These calculated values have been blurred a little, so none is exact

According to approximate hybrid DFT (HSE06), Ga substituting for Al neighboring Si substituting for Al (GaAl–SiAl) in w-aluminum nitride has a binding energy for neutral defects (energy released on pairing) of 0.11 eV. At the approximate hybrid DFT (HSE06) level, In substituting for Ga neighboring P substituting for N (InGa–PN) in wurtzite gallium nitride (P6₃mc) shows a binding energy for E_F = E_v + E_g/2 (energy released on pairing) of -0.25 eV. According to approximate hybrid DFT (HSE06), Ti on Zr's site next to interstitial F in monoclinic ZrO2 (P21/c) (remark: the host may rearrange around Ti_Zr–F_i(0); Ti_Zr–F_i can rearrange into a lower defect; the host may rearrange around F_i(0); F_i can rearrange into a lower defect) has a binding energy for neutral defects (energy released on pairing) of -0.1 eV. At the approximate hybrid DFT (HSE06) level, Cl substituting for O neighboring F substituting for O (ClO–FO) in monoclinic gallium(III) oxide shows a binding energy for neutral defects (energy released on pairing) of -0.15 eV. At the approximate hybrid DFT (HSE06) level, Al substituting for Hf neighboring Mg substituting for Hf (AlHf–MgHf) in baddeleyite-type hafnia (remark: the host may rearrange around Al_Hf–Mg_Hf(0)) shows a binding energy for Al_Hf⁰ + Mg_Hf⁰ → (Al_Hf–Mg_Hf)⁰ (energy released on pairing) of 1.26 eV. According to approximate hybrid DFT (HSE06), interstitial C neighboring the H interstitial (Cᵢ–Hᵢ) in 4H-silicon carbide has a binding energy for Cᵢ⁰ + Hᵢ⁻ → (Cᵢ–Hᵢ)⁻ (energy released on pairing) of 2.13 eV. At the approximate hybrid DFT (HSE06) level, substitutional Se neighboring the N interstitial (Se_Si–Nᵢ) in silicon-I shows a binding energy for E_F = E_v + E_g/2 (energy released on pairing) of 1.79 eV. At the approximate hybrid DFT (HSE06) level, a vacancy of O next to interstitial H in rutile SnO2 (P42/mnm) (remark: the atom fills the vacancy) shows a binding energy for n-type limit, E_F = E_c (energy released on pairing) of 0.69 eV.